Approximate values from a learned model for materials that may not exist

ML-r²SCAN predicts that Tc3W on amorphous ZrO2 (remark: a learned potential made the glass; this method failed a lab check) has an effective workfunction Φ_eff of 4.18 eV.

ML-r2SCAN+U gives Pr2Ti4FeRhO12 in P1, No. 1 a modulus of elasticity in shear of 73 GPa.

ML-r2SCAN+rVV10 gives Ti5In2Sn in I4/mmm, No. 139 a bulk elastic modulus of 112 GPa.

ML-r2SCAN+rVV10 gives YCuTe2(01-11) in P3m1, No. 156 (from the bulk band edges) an IP of 4.63 eV.

ML-HSE06 + SOC gives the In0.5Ga0.5As0.875P0.125/AlSb0.5As0.5 heterojunction on a (001) GaSb substrate (remark: this method failed a lab check) a CBO (AlAs0.5Sb0.5 − In0.5Ga0.5As0.875P0.125) of 0.91 eV.

ML-r²SCAN predicts that Fe2YTe3 in Pm has an estimated band gap of 0.00 eV.

ML-r²SCAN predicts that Pt2WO6 in P42/mmc, No. 131 has an E_form of -1.13 eV/atom.

ML-r2SCAN+U gives Ag2MgMnF6 in Pna21, No. 33 an estimated band gap of 1.87 eV.

ML-r2SCAN with hybrid band edges predicts that single-layer MoSe2 with an amorphous Si0.6Dy0.4O1.54N0.17 overlayer (remark: a learned potential made the glass; this method failed a lab check; 4f levels left out) has a CBO (Si0.6Dy0.4O1.54N0.17 − MoSe2) of 2.41 eV.

ML-r2SCAN and r2SCAN+rVV10 predicts that CsAgS4 in Pmn21, No. 31 has a clamped-ion dielectric permittivity ε(∞) of 4.64.

ML-r²SCAN predicts that TiCrNi6 in P-6m2, No. 187 has an electrical resistivity at 300 K of 39.9 micro-ohm cm.

ML-r2SCAN with HSE06 band edges predicts that nickel at the vanadium position (Ni(V)) in V2Te2O9 in P21/c, No. 14 (in the growth that favours it most) (remark: further charges may be stable) has a formation energy for EF in the middle of the band gap of 2.89 eV.

ML-r²SCAN predicts that Ca2IrGa8(101) in P4/mmm, No. 123 has a work function φ of 3.38 eV.

ML-r²SCAN predicts that YFeMo(100) in Amm2, No. 38 has a surface energy σ of 1.78 J/m².

ML-r2SCAN+rVV10 predicts that amorphous As24Ag10Se66 (remark: a learned potential made the glass) has a per-atom formation energy of 0.01 eV/atom.

ML-r2SCAN+rVV10 with HSE06 band edges predicts that Si3Ge(110) [diamond structure (100)] grown on Bi2Se3(0001) has a VBO (Si3Ge − Bi2Se3) of 0.52 eV.